These calculated values have been blurred a little, so none is exact

| Compound | Symmetry | System | Functional | Remark | Result |
|---|---|---|---|---|---|
| 2H-WSe2 | P63/mmc | N on Se's site next to a vacancy of Se | approximate HSE06 | - | binding energy of the pair in charge state -1 -0.14 eV |
| HfZrO4 | Pc | substitutional lanthanum on the zirconium sublattice, an ordered alloy | approximate HSE06 | the host may rearrange around La_Zr(+1); the host may rearrange around La_Zr(+2) | (+2/+1) level measured from the valence band maximum 0.91 eV |
| cubic GaAs | - | arsenic replacing a gallium atom paired with arsenic in place of one gallium atom | approximate HSE06 | the host may rearrange around As_Ga–As_Ga(0) | binding energy in the neutral charge state 0.11 eV |
| cubic InP | F-43m | missing In atom | approximate HSE06 | v_In can rearrange into a lower defect | transition level above valence band (-2/-3) 0.58 eV |
| zinc-blende AlAs | - | Be on Al's site next to a vacancy of Al | approximate HSE06 | the host may rearrange around Be_Al–v_Al(0); Be_Al–v_Al can rearrange into a lower defect | 0/-2 transition level relative to the CBM (downward) 0.75 eV |
| zinc-blende SiGe | F-43m | vacant silicon site beside a Sb_Si substitution, an ordered alloy | approximate HSE06 | Sb_Si–v_Si(+1) can rearrange into a lower defect; Sb_Si–v_Si can rearrange into a lower defect | complex binding energy for total charge +1 0.43 eV |
| Si | - | As on the Si site paired with a Si vacancy [-1], diamond-cubic, unpaired electrons: 2 | approximate r2SCAN | If the spin changes on the way, to 0 unpaired electrons, the barrier in r2SCAN could be as low as 1.15 eV; If the spin changes on the way, to 0 unpaired electrons, the barrier in HSE06 could be as low as 1.19 eV | energy barrier for diffusion (excluding formation) (in all three dimensions) 0.73 eV |
| monoclinic HfO2 | - | F_O-Sn_Hf pair | approximate HSE06 | - | binding energy (positive if they attract) (between neutral defects) 1.07 eV |
| rutile GeO2 | P42/mnm | complex of Sb replacing a Ge atom and a Sb atom occupying a Ge site | approximate HSE06 | - | complex binding energy with E_F at the conduction band's bottom 0.08 eV |
| hexagonal La2O3 | - | missing O atom | approximate HSE06 | - | transition level above valence band (0/-2) 4.98 eV |
| cubic In2O3 | - | C_O substitution paired with a H atom at an interstitial site | approximate HSE06 | - | binding energy of the -1 complex 0.94 eV |
| beta-Ga2O3 | C2/m | substitutional Hf on the Ga site adjacent to Li on the Ga sublattice | approximate HSE06 | - | complex binding energy, Hf_Ga(+1) + Li_Ga(-2) → Hf_Ga–Li_Ga(-1) 1.44 eV |
| zircon, ZrSiO4 | - | Li(i)^+1 | approximate HSE06 | - | energy barrier for diffusion (excluding formation) (along [0 0 1]) 0.34 eV |
| wurtzite BeO | - | B on Be's site next to interstitial H | approximate HSE06 | B_Be–H_i(-4) may not be converged | energy of the -2/-4 transition above the valence band top 8.11 eV |
| C | Fd-3m | S_C-V_C complex | approximate HSE06 | - | ε(-1/-2) above the valence band maximum 4.11 eV |
| wurtzite ZnO | P63mc | Ag on Zn's site next to a vacancy of O | approximate HSE06 | - | binding energy (positive if they attract) (Fermi level at the conduction band's bottom) 1.69 eV |
| rhombohedral LaAlO3 | R-3c | V_Al-V_O complex | approximate HSE06 | - | binding energy (Fermi level at the conduction band's bottom) 0.42 eV |
| α-quartz SiO2 | - | nearest-neighbor pair of Hf at a Si site and C replacing a Si atom | approximate HSE06 | C_Si–Hf_Si(-2) can rearrange into a lower defect; C_Si–Hf_Si(-2) has rearranged away from the named sites; the host may rearrange around C_Si–Hf_Si(-2); C_Si–Hf_Si can rearrange into a lower defect | location of ε(0/-2) above the valence band edge 6.86 eV |
| wurtzite AlN | - | Zr on Al's site next to a vacancy of Al | approximate HSE06 | v_Al can rearrange into a lower defect | fixed-charge binding energy for Zr_Al(+1) + v_Al(+1) → Zr_Al–v_Al(+2) -0.5 eV |
| zinc-blende ZnSe | - | N_Se-V_Se complex | approximate HSE06 | - | ε(+1/-1) above the valence band maximum 1.53 eV |
| SiC | P63mc | interstitial Ag atoms [+1], 4H | approximate r2SCAN | - | activation energy for migration (within the (0 0 1) plane) 0.51 eV |
| alpha-Al2O3 | R-3c | vacancy left by a missing Al atom and a single Ca atom replacing Al on neighbouring sites | approximate HSE06 | Ca_Al–v_Al(+3) can rearrange into a lower defect; the host may rearrange around Ca_Al–v_Al(+3); Ca_Al–v_Al(+2) can rearrange into a lower defect; the host may rearrange around Ca_Al–v_Al(+2); Ca_Al–v_Al can rearrange into a lower defect | transition level above valence band (+3/+2) 0.69 eV |
| InGaZnO4 | P2/m | interstitial O next to interstitial O, an ordered alloy | approximate HSE06 | - | binding energy (Fermi level at the valence band's top) -0.22 eV |
| wurtzite GaN | - | C at a site normally held by N paired with one Ca atom in place of a host Ga atom at nearest-neighbour distance | approximate HSE06 | - | complex binding energy, C_N(0) + Ca_Ga(-1) → C_N–Ca_Ga(-1) 0.68 eV |